Estimates for ideal, clean interfaces

Task: estimate the estimated r²SCAN+rVV10 result for LaInO3(001) (Pnma) deposited on BaZrO3(110) (Pm-3m).
Answer: work of separation 2.89 J m⁻²

Q: What does estimated r²SCAN+rVV10 give for MnF2(100) (P4_2/mnm) deposited on Fe2O3(01-12) (R-3c)?
A: The work of separation is 1.15 J m⁻².

Task: estimate the estimated r²SCAN+rVV10 result for Pbcn W2C(010) on Pm-3m YPd3(111).
Answer: work of separation 3.89 J m⁻²

Task: estimate the estimated r²SCAN+rVV10 result for SrIn2O4(101) (Pnma) deposited on ScAlN2(010) (Pmc2_1) [wurtzite (10-10)].
Answer: work of separation 1.8 J m⁻²

Task: estimate the estimated r²SCAN+rVV10 result for Fddd BaAu2P4(011) on P21/m PbTi3O7(001).
Answer: work of separation 0.97 J m⁻²

Q: What does estimated r²SCAN+rVV10 give for ZrMo2(110) (Fd-3m) deposited on Ga2Se3(010) (Cc) (remark: this method failed a lab check: work of separation)?
A: The work of separation is 2.69 J m⁻².

Q: What does estimated r²SCAN+rVV10 give for TiAl(101)/C49-structured TiSi2(010) (remark: this method has passed no lab check, and failed one on pairs that react)?
A: The work of separation is 3.69 J m⁻².

Q: What does estimated r²SCAN+rVV10 give for Sb2Te(0001) (P-3m1) deposited on V8N(100) (P4_2/mnm)?
A: The work of separation is 2.64 J m⁻².

Task: estimate the estimated r²SCAN+rVV10 result for TiRe(100) (Pm-3m) deposited on TiIr3(100) (Pm-3m).
Answer: work of separation 5.68 J m⁻²

Task: estimate the estimated r²SCAN+rVV10 result for Mo(111) (Im-3m) deposited on RbSmO2(10-14) (R-3m) (remark: this method failed a lab check: work of separation).
Answer: work of separation 1.48 J m⁻²

Task: estimate the estimated r²SCAN+rVV10 result for Cu(001)/Mo-terminated Mo2B(001) (remark: this method has passed no lab check, and failed one on pairs that react).
Answer: work of separation 3.95 J m⁻²

Task: estimate the estimated r²SCAN+rVV10 result for R-3c Ti2O3(0001) on Pnma PbCl2(001) (remark: this method failed a lab check: work of separation).
Answer: work of separation 1.01 J m⁻²

Q: What does estimated r²SCAN+rVV10 give for NbN(10-11) (P-6m2) deposited on Sn(101) (I4_1/amd)?
A: The work of separation is 2.62 J m⁻².

Task: estimate the estimated r²SCAN+rVV10 result for CuPd(110)/diamond-structured C(110) (remark: this method failed its lab check).
Answer: work of separation 3.57 J m⁻²

Q: What does estimated r²SCAN+rVV10 give for P6/mmm TiB2(0001) on I-42d CuAlTe2(103) (remark: this method failed a lab check: work of separation)?
A: The work of separation is 2.9 J m⁻².

Task: estimate the estimated r²SCAN+rVV10 result for NiS(11-20) (R3m) deposited on Pt(100) (Fm-3m).
Answer: work of separation 2.55 J m⁻²